{"formula": "SnSb2Te4", "sg": "#146", "case": "(02-21) surface plane", "xc": "ML-r2SCAN", "E_vac − E_VBM [eV]": 4.79}
{"formula": "Ba3Sc2O5S", "sg": "#123", "xc": "ML-r2SCAN", "remark": "without LO-TO splitting", "ω_max(Γ) [cm⁻¹]": 712}
{"formula": "largely disordered NbRu/amorphous Al2O3", "xc": "ML-r2SCAN", "remark": "a learned potential made the glass", "unrelaxed work of separation [J/m²]": 3.17}
{"formula": "Fe5Zn3Sb", "sg": "#87", "case": "(100) surface plane", "xc": "ML-r2SCAN", "surface energy σ [J/m²]": 1.22}
{"formula": "crystalline Zr3IrN4/amorphous HfO2, interfacial oxygen 2 nm⁻²", "xc": "ML-r2SCAN", "remark": "a learned potential made the glass; this method failed a lab check", "Φ_m,eff [eV]": 4.03}
{"formula": "SrSc2S4", "sg": "#63", "case": "(110) surface plane, from the bulk band edges", "xc": "ML-HSE06", "E_vac − E_VBM [eV]": 6.27}
{"formula": "AcCoZn3", "sg": "#107", "case": "(100) surface plane", "xc": "ML-r2SCAN", "surface energy σ [J/m²]": 1.07}
{"formula": "La8As4Se3O3", "sg": "#143", "xc": "ML-r2SCAN+rVV10", "κ_L (avg., isotopically pure, 300 K, r2SCAN-BTE) [W/(m·K)]": 2.59}